{"compound": "Ac2MgN2I2", "space_group": "I4/mmm, no. 139", "method": "ML-r2SCAN+rVV10", "conduction-band effective mass [m_e]": 0.4}
{"compound": "Y3Au2Zn3", "space_group": "Cmcm", "method": "ML-r²SCAN", "free-carrier plasma frequency [eV]": 3.3}
{"compound": "Sr0.5Pb0.5HfO3/PbHfO3 on PbHf0.25Sn0.75O3(001)", "method": "an ML model of a dielectric-dependent hybrid + spin-orbit coupling", "remark": "this method failed a lab check", "ΔE_v (Sr0.5Pb0.5HfO3 relative to PbHfO3) [eV]": 0.0}
{"compound": "La3Ni4Ga2", "space_group": "C2/m, no. 12", "method": "ML-r²SCAN", "intrinsic resistivity at 300 K [μΩ-cm]": 99}
{"compound": "Sr6TiO8", "space_group": "Fm-3m, no. 225", "method": "ML-HSE06", "high-frequency dielectric constant ε_∞": 3.3}
{"compound": "Ca2GeO4", "space_group": "I-42d, no. 122", "method": "ML-r2SCAN, quasi-harmonic to first order", "mean linear thermal expansion coefficient at room temperature from r2SCAN [×10⁻⁶ K⁻¹]": 4}
{"compound": "FeIn6O9F3", "space_group": "P1, no. 1", "method": "ML-r²SCAN", "estimated band gap [eV]": 1.4}
{"compound": "1L MoTe2 contacted by IrO2 (110)", "method": "ML-r2SCAN+rVV10 with HSE06 band edges", "remark": "this method failed a lab check", "Schottky barrier height for electrons [eV]": 1.3}
{"compound": "Sc2OS2", "space_group": "P4/nmm, no. 129", "system": "scandium vacancy (Va_Sc) diffusion, ion charge: 3, path: the easiest", "method": "ML-r2SCAN+rVV10 on a learned potential's paths", "activation energy for migration [eV]": 1.2}
{"compound": "amorphous Si83La17 oxynitride with 50% N", "method": "ML-r2SCAN+rVV10", "remark": "a learned potential made the glass", "tensile modulus [GPa]": 132}
{"compound": "GdY7O12", "space_group": "Cmcm, no. 63", "system": "(021) face", "method": "ML-r²SCAN", "VBM depth below vacuum [eV]": 5.5}
{"compound": "Zr3Rh/a-HfO2 gate stack", "method": "ML-r²SCAN", "remark": "a learned potential made the glass", "work of separation W_sep without relaxation [J/m^2]": 3.5}
{"compound": "ZrAgIn", "space_group": "F-43m, no. 216", "system": "vacant indium site (Va_In), at the defect's most favorable μ limit", "method": "ML-r2SCAN with HSE06 band edges", "remark": "further charges may be stable", "defect formation energy E^f for a mid-gap Fermi level [eV]": 3.2}
{"compound": "a-Ge0.51As0.4Te0.09", "method": "ML-r2SCAN+D3", "remark": "a learned potential made the glass", "energy of formation per atom [eV atom⁻¹]": 0.0}
{"compound": "AgZn5", "space_group": "Amm2, no. 38", "method": "ML-r²SCAN", "E_f [eV atom⁻¹]": 0.0}
{"compound": "amorphous silicon titanium magnesium oxynitride (Si0.48Ti0.45Mg0.07O1.264N0.444)", "method": "ML-r²SCAN", "remark": "a learned potential made the glass", "energy of formation per atom [eV atom⁻¹]": -2.4}